These calculated values have been blurred a little, so none is exact.

Turning to Se in place of Ge or Si at the interface of Ge on Si0.25Ge0.75(001) (1.59×10¹⁴ per cm²) (remark: the alloy is an ordered stand-in), the approximate HSE06 segregation energy relative to bulk germanium amounts to about -0.16 eV.
Within approximate r2SCAN, the segregation energy relative to bulk germanium for Pb in place of Ge at the interface of GaAs on Ge(110) (1.46×10¹⁴ per cm²) comes to -0.14 eV.
For reference, the approximate r2SCAN segregation energy relative to bulk silicon for substitutional Be on the Si site at the GaP/Si(001) interface (0.84×10¹⁴/cm²) is -1.34 eV.
Result for Se_P at the In0.5Al0.5P/In0.5Ga0.5P(001) interface (1.55×10¹⁴/cm²), approximate HSE06 level, E_seg (relative to bulk In0.5Ga0.5P): about 0.0 eV.
Approximate r2SCAN predicts the segregation energy relative to bulk silicon for Si0.5Ge0.5 on (110) Si with C substitution for either Ge or Si at the interface (1.19×10¹⁴/cm²) (remark: the alloy is an ordered stand-in) to be -0.15 eV.
The approximate r2SCAN result for the segregation energy relative to bulk germanium of As substituting for Ge or Si at the interface of Ge grown on Si0.25Ge0.75(001) (0.79×10¹⁴/cm²) (remark: the alloy is an ordered stand-in) is about 0.06 eV.
The value we adopt for the approximate r2SCAN segregation energy relative to bulk silicon of Li as an interstitial at the interface of Ge on Si(001) (0.84×10¹⁴ per cm²) is about -0.05 eV.
The approximate r2SCAN result for the segregation energy relative to bulk silicon of Si0.75Ge0.25 on (001) Si with In substitution for either Ge or Si at the interface (1.69×10¹⁴/cm²) (remark: the alloy is an ordered stand-in) is -0.2 eV.
For C_As at the In0.5Al0.5As/In0.5Ga0.5As(001) interface (0.72×10¹⁴/cm²), the approximate r2SCAN E_seg (relative to bulk In0.5Al0.5As) is 0.0 eV.
The short answer is that the approximate r2SCAN E_seg (relative to bulk In0.5Al0.5As) for S_As at the In0.5Al0.5As/In0.5Ga0.5As(001) interface (0.72×10¹⁴/cm²) is about -0.1 eV.
